compound, space group, functional, optical birefringence (λ → ∞)
Ba₂ZnZrO₆, R3, ML-r²SCAN shifted to the HSE06 gap, 0.113
Mg₃Zn₂Cd₆HgSe₁₂, C2, ML-r²SCAN+rVV10 shifted to the HSE06 gap, 0.0094
Be4Ge4Sb3As3P2, C2/m, ML-r²SCAN shifted to the HSE06 gap, 0.151
LiCaAs₂O₆F, Imma, ML-r²SCAN shifted to the HSE06 gap, 0.036